Surrogate-model predictions

Calculations on Pnma Ni2Si(001) on I41/amd TiO2(101) with estimated r²SCAN+rVV10 (remark: this method failed a lab check: work of separation) yield a work of separation W_sep of 1.65 J m⁻².
With estimated r²SCAN+rVV10, we obtain for P6/mmm TiB2 (10-11) on a P63/mmc NbSe2 (0001) substrate a work of separation W_sep of 1.26 J m⁻².
Calculations on Pm-3m NiAl (110) on a P63/mmc AgAlO2 (10-10) substrate with estimated r²SCAN+rVV10 (remark: this method failed a lab check: work of separation) yield a work of separation W_sep of 1.71 J m⁻².
With estimated r²SCAN+rVV10, we obtain for P4/mmm FePt(100) on P-6m2 MoP(10-10) a work of separation W_sep of 4.08 J m⁻².
Calculations on P63/mmc RhTe (10-10) on a Pm-3m FeRh (100) substrate with estimated r²SCAN+rVV10 yield a work of separation W_sep of 2.65 J m⁻².
Calculations on Fm-3m TiC (100) on a P63/mmc Ti3AlC2 (0001) substrate with estimated r²SCAN+rVV10 yield a work of separation W_sep of 4.07 J m⁻².
With estimated r²SCAN+rVV10, we obtain for I41/amd YPO4 (110) on an I41/amd BaCu2O2 (100) substrate a work of separation W_sep of 0.72 J m⁻².
Calculations on P6/mmm LaGa2 (10-12) on a Pm-3m YPt3 (100) substrate with estimated r²SCAN+rVV10 yield a work of separation W_sep of 3.62 J m⁻².
Calculations on P213 PdGa (110) on a Fm-3m Na2Se (110) substrate with estimated r²SCAN+rVV10 (remark: this method failed a lab check: work of separation) yield a work of separation W_sep of 0.99 J m⁻².
With estimated r²SCAN+rVV10, we obtain for P6/mmm LaCu2 (0001) on an I41/a BaWO4 (101) substrate (remark: this method failed a lab check: work of separation) a work of separation W_sep of 0.74 J m⁻².
Calculations on I41/amd HfSiO4(100) on I4/mmm Ba2ZnN2(110) with estimated r²SCAN+rVV10 yield a work of separation W_sep of 0.73 J m⁻².
With estimated r²SCAN+rVV10, we obtain for P6222 NbGe2 (10-10) on a P63/mcm Hf5Ge3 (10-10) substrate a work of separation W_sep of 3.51 J m⁻².
Calculations on P4/mmm CuAu(110) on R-3c Al2O3(0001) with estimated r²SCAN+rVV10 (remark: this method failed a lab check: work of separation) yield a work of separation W_sep of 1.11 J m⁻².
Calculations on Fm-3m YPo (100) on a P4/nmm PrOBr (001) substrate with estimated r²SCAN+rVV10 (remark: this method failed a lab check: work of separation) yield a work of separation W_sep of 0.34 J m⁻².
With estimated r²SCAN+rVV10, we obtain for Fd-3m YRh2 (100) on a P4/nmm CaHBr (001) substrate (remark: this method failed a lab check: work of separation) a work of separation W_sep of 0.51 J m⁻².
Calculations on I4/mcm Ir3Si (001) on a P4/nmm CuMnAs (001) substrate with estimated r²SCAN+rVV10 yield a work of separation W_sep of 4.84 J m⁻².